# Estimates from a network trained on simulations for possibly hypothetical materials

We ran ML-DFT-HSE06 on amorphous aluminum silicon scandium oxynitride (Al0.38Si0.37Sc0.25O1.123N0.374) (remark: a learned potential made the glass) and found that its predicted band gap including tail states is 4.31 eV. When arsenic at the selenium position in hexagonal ordered W0.875Mo0.125Se2 [P-6m2, no. 187] is calculated with ML-r2SCAN+rVV10 with HSE06 band edges (remark: further charges may be stable), the charge-state transition level (0/−1) referenced to the VBM is 0.08 eV. When a-Se0.53Ge0.39As0.08 is calculated with ML-r2SCAN+D3 (remark: a learned potential made the glass), the predicted Eg excluding tail states is 1.52 eV. We ran ML-r2SCAN+rVV10 on monolayer α-In2Se3 (octahedral In down)/W(100) and found that its ideal work of separation (unrelaxed) is 5.52 J m-2. We ran ML-r2SCAN+D3 on a-Te0.49Se0.37As0.14 (remark: a learned potential made the glass) and found that its formation energy is 0.08 eV atom⁻¹. We ran ML-DFT-HSE06 on monoclinic VCuKF7 (11-1) [C2/c, no. 15] (from the bulk band edges) and found that its E_vac − E_VBM is 8.44 eV. When monoclinic ScYO2S [P2_1/m, no. 11] (evaluated at temperature T = 300 K) is calculated with ML-DFT-r2SCAN, the isotopically pure lattice thermal conductivity is 9.6 W/(m·K). When cubic Ag9ScZr3La7 [Fm-3m, no. 225] is calculated with ML-DFT-r2SCAN, the modulus of elasticity in shear is 19.4 GPa.